trinickel boride/indium arsenide (110) contact | ML-r2SCAN meta-GGA | interface energy E_int 1.12 J/m^2
monolayer α-In2Se3 (octahedral indium down) supported on iridium(110) | ML-r2SCAN+rVV10 | work per unit area to rigidly separate the interface 2.52 J/m^2
Li6Ca2Er2Sc2V4O21 (P21/c) | ML-r2SCAN meta-GGA | conduction-band effective mass 6.4 m_0
Pnma TiSi(210) on Pnma SnSe(100) | ML-r2SCAN+rVV10 (remark: this method failed a lab check) | work of separation per unit area 0.85 J/m^2
Fm-3m Pt(111) on I-42d MgGeP2(110) | ML-r2SCAN+rVV10 with HSE06 band edges (remark: this method failed a lab check) | Schottky barrier Φn 0.90 eV
Fm-3m Rh2P(110) on I4/mcm Fe2B(211) | ML-r2SCAN+rVV10 (remark: this method failed a lab check) | work of separation per unit area 3.78 J/m^2
SrRhPdAl5 (Imm2) | ML-r2SCAN meta-GGA | ωp 4.96 eV
Fm-3m Co2FeAl(110) on F-43m BeTe(110) | ML-r2SCAN+rVV10 with HSE06 band edges (remark: this method failed a lab check) | Schottky barrier Φn 1.12 eV
Ga3Ti/a-SiO2 interface | ML-r2SCAN meta-GGA (remark: a learned potential made the glass; this method failed a lab check) | WF_eff 4.32 eV
face-centered cubic Au, dilute Sb solute | ML-r2SCAN meta-GGA | dissolution energy from the elemental solute 0.60 eV
Ba11Mg6Sb12 (P-1) | ML-r2SCAN+rVV10 | effective mass of a hole (m*h) 0.93 m_0
Y3MgAlSe7 (P63) | ML-r2SCAN and HSE06 | electronic contribution to the dielectric constant 6.66